These calculated values have been blurred a little, so none is exact

| crystal | space group | system | functional | result |
|---|---|---|---|---|
| diamond cubic Si | - | substitutional Se on the Si sublattice | approximate HSE06 | ε(+2/+1) above the valence band maximum 0.62 eV |
| ferroelectric orthorhombic HfO2 | - | C on O's site next to Si on Hf's site | approximate HSE06 | thermodynamic charge transition level (+1/-2) from the valence band 3.86 eV |
| SiC | P63mc | vacancy-assisted Sn on Si sites (with V_Si) with charge -2, 4H, unpaired electrons: 2 | approximate r2SCAN | migration barrier (within the (0 0 1) plane) 3.05 eV |
| HfZrO4 | Pc | first-neighbour pair formed by N on the O sublattice and La substituting for Zr, an ordered alloy | approximate HSE06 | binding energy (attraction positive) for La_Zr(-1) + N_O(+3) → La_Zr–N_O(+2) 0.8 eV |
| corundum (Al2O3) | - | F_O-N_O complex | approximate HSE06 | binding energy with the Fermi level at the conduction band's bottom -0.29 eV |
| α-quartz SiO2 | - | Al_Si substitutional defect and a single S atom replacing O side by side | approximate HSE06 | binding energy (attraction positive) for Al_Si(-1) + S_O(0) → Al_Si–S_O(-1) 0.21 eV |